In0.1875Ga0.8125N/AlN on GaN(10−10) / ML-HSE06+SOC (remark: this method failed a lab check) / Ev(In0.1875Ga0.8125N) - Ev(AlN) 0.81 eV
ScTeI (space group P3m1) / ML-r2SCAN+rVV10 / elastic shear modulus 14.3 GPa
MgSiO3 (space group C2/c), Sc on Mg's site / ML-HSE (remark: further charges may be stable) / (+/0) charge transition level above the VBM 5.78 eV
RbSnS4 (space group P21/c) / ML-HSE / estimated bandgap energy 2.41 eV
Li2MgHf(PO4)2(SO4) (space group Cc), (010) surface / ML-r²SCAN / surface formation energy 0.88 J m⁻²
MoCa2TeO8 (space group P2/c) / ML-r²SCAN / r2SCAN-calculated ε_inf 3.71
Sr2GaNbO6 (space group P21/c), Ag on Nb's site / ML-HSE (remark: further charges may be stable) / (+/0) charge transition level above the VBM 0.78 eV
amorphous germanium-tellurium-selenium (22 at.% Ge, 42 at.% Te and 36 at.% Se) / ML-r²SCAN (remark: a learned potential made the glass) / low-frequency dielectric constant 15.8
VPbKO5 (space group C2/c) / ML-r²SCAN / hole effective mass 3.12 m0
Cd16WSi7O32 (space group Cm) / ML-r2SCAN+U / elastic shear modulus 34.0 GPa
Ag2Rb4SbAs (space group Amm2), at 300 K / ML-r2SCAN+rVV10 / phonon thermal conductivity of the isotopically pure crystal 0.72 W/(m K)
CaZnPtO4 (space group Imma) / ML-r²SCAN / r2SCAN-calculated ε_inf 5.03